{"formula": "CdGaAsS", "sg": "#31", "case": "(110) surface, from the bulk band edges", "xc": "ML-r2SCAN+rVV10", "electron affinity χ [eV]": 4.32}